Calculated results with some random noise added

Compound; Space group; System; Theory; Remark; Result
HfZrO4; Pc; C on O's site next to La on Zr's site, an ordered alloy; approximate HSE06; "the host may rearrange around C_O–La_Zr(+5); C_O–La_Zr(+5) may not be converged; the host may rearrange around C_O–La_Zr(+3)"; +5/+3 charge-state transition energy above the VBM 2.93 eV
monoclinic HfO2; P21/c; substitutional strontium on the hafnium sublattice paired with substitutional yttrium on the hafnium sublattice; approximate HSE06; the host may rearrange around Sr_Hf–Y_Hf(-1); thermodynamic -1/-3 level above the valence band 1.38 eV
theta-Al2O3; C2/m; Hf replacing an Al atom next to a vacant Al site; approximate HSE06; -; location of ε(-1/-2) above the valence band edge 2.01 eV
wurtzite GaN; -; Fe-on-Ga substitution and one S atom in place of a host N atom on neighbouring sites; approximate HSE06; -; transition level above valence band (+1/0) 2.49 eV
wurtzite AlN; P63mc; Ge_Al-Ti_Al complex; approximate HSE06; -; +1/-1 charge-state transition energy above the VBM 4.33 eV
monoclinic ZrO2; P21/c; nearest-neighbour pair of the Al-on-Zr substitution and a single Ge atom replacing Zr; approximate HSE06; "the host may rearrange around Al_Zr–Ge_Zr(+1); the host may rearrange around Al_Zr–Ge_Zr(+2)"; thermodynamic charge transition level (+2/+1) from the valence band 0.78 eV
rhombohedral LaAlO3; R-3c; Si on Al's site next to interstitial H; approximate HSE06; Si_Al–H_i(+2) is lower with its parts further apart; transition level above valence band (+2/0) 4.22 eV
zircon-type HfSiO4; -; Ti on Hf's site; approximate HSE06; -; location of ε(-1/-2) above the valence band edge 6.42 eV
beta-Ga2O3; C2/m; C on O's site next to In on Ga's site; approximate HSE06; the host may rearrange around C_O–In_Ga(+2); position of the +2/0 level above the VBM 1.99 eV
α-quartz SiO2; -; O interstitial beside substitutional Zr on the Si sublattice; approximate HSE06; -; transition level for +1/0 relative to the VBM 1.87 eV